Surrogate-model predictions

Q: What does ML-estimated r2SCAN+rVV10 give for Ni2B(101) on top of Ta(100)?
A: The work of separation W_sep is 5.33 J/m².

Task: estimate the ML-estimated r2SCAN+rVV10 result for Pm-3m PrMg(110) on Fm-3m VN(100).
Answer: work of separation W_sep 2.1 J/m²

Task: estimate the ML-estimated r2SCAN+rVV10 result for Ti6Ge5(010) on top of LaMg(100).
Answer: work of separation W_sep 2.42 J/m²

Q: What does ML-estimated r2SCAN+rVV10 give for P4/nmm NdSF(001) on I4/mmm Bi2O2Se(112)?
A: The work of separation W_sep is 0.51 J/m².

Task: estimate the ML-estimated r2SCAN+rVV10 result for TmIn3(110) on top of BaBiO3(111) (remark: this method failed a lab check: work of separation).
Answer: work of separation W_sep 3.04 J/m²

Q: What does ML-estimated r2SCAN+rVV10 give for tetragonal MoO2(001) on top of ThGe(100)?
A: The work of separation W_sep is 1.82 J/m².

Task: estimate the ML-estimated r2SCAN+rVV10 result for I4/mmm Y2BiO2(001) on I41/amd YSi2(101).
Answer: work of separation W_sep 2.17 J/m²

Q: What does ML-estimated r2SCAN+rVV10 give for NbAs(001) on top of Na4OI2(001) (remark: this method failed a lab check: work of separation)?
A: The work of separation W_sep is 0.8 J/m².

Task: estimate the ML-estimated r2SCAN+rVV10 result for Ti2C(111) on top of LaRh2(111).
Answer: work of separation W_sep 3.24 J/m²

Task: estimate the ML-estimated r2SCAN+rVV10 result for AuSn(10-11) on top of Mg(10-10).
Answer: work of separation W_sep 1.91 J/m²

Task: estimate the ML-estimated r2SCAN+rVV10 result for YIr2(110) on top of CuAl(11-2).
Answer: work of separation W_sep 4.06 J/m²

Q: What does ML-estimated r2SCAN+rVV10 give for TaN(10-10) (P-6m2) on top of HoRh(110)?
A: The work of separation W_sep is 2.62 J/m².

Task: estimate the ML-estimated r2SCAN+rVV10 result for RuAl(111) on top of tetragonal GeO2(100) (remark: this method failed a lab check: work of separation).
Answer: work of separation W_sep 1.99 J/m²

Q: What does ML-estimated r2SCAN+rVV10 give for R-3m TlBiTe2(0001) on Fm-3m CdF2(111)?
A: The work of separation W_sep is 0.33 J/m².

Task: estimate the ML-estimated r2SCAN+rVV10 result for Ru(0001) on top of Al(111).
Answer: work of separation W_sep 4.42 J/m²

Task: estimate the ML-estimated r2SCAN+rVV10 result for MgSiAs2(001) on top of Sr2ZnN2(001).
Answer: work of separation W_sep 0.56 J/m²